Neural-network predictions for materials that may not exist (not calculations):

Formula & Symmetry & Theory & Result \\
\hline
CaTi2Al4 & I4/mmm & ML-DFT-r2SCAN & density of states at the Fermi level 0.541 per eV per atom \\
C$_{4}$H$_{6}$BVF$_{5}$N$_{2}$ & C2/c, No. 15 & ML-r²SCAN+rVV10 and HSE06 & Δn 0.127 \\
Cs$_{5}$Ag$_{2}$Te$_{3}$F$_{23}$ & P6$_{3}$mc, No. 186 & ML-DFT-HSE06 & predicted smallest same-k valence-to-conduction gap with SOC 2.73 eV \\
K$_{2}$BaBi$_{2}$ & R-3m, No. 166 & ML-r²SCAN+rVV10 & bulk modulus 19 GPa \\